Estimates, from a fitted model

ML-estimated enthalpy of formation ΔH_f [eV/atom]
YbTmCl2O2 -3.46
ErAu7 -0.36
Gd6RuC4O10 -2.65
H2PbSO5 -1.35
Sr3Ca4Mg2N6 -0.92
Cs2NiH4 -0.26
NdSnF5 -3.46
Cr4As2.444P0.156 -0.28
Li4MoPb5C2O14 -1.71
Pbcn Er2Se3O12 -1.80
Cu3Nb 0.00
Dy3Sb -0.73
SeF6 -1.62
mercury(II) nitride 0.44
K3SmSb3SF13 -2.79
LaBe2SCl5 -2.03